Values estimated by a neural network for possibly hypothetical materials

Calculations on Mg2O12Zr5 in P1, no. 1 with ML-r²SCAN shifted to the HSE06 gap yield an ideal solar cell efficiency for a 0.5 μm thick absorber with direct absorption only of 0.1 %.

With ML-r²SCAN+U shifted to the HSE06 gap, we obtain for AlMnNbO6 in C2/c, no. 15 an ideal solar cell efficiency for a 0.5 μm thick absorber with direct absorption only of 6.4 %.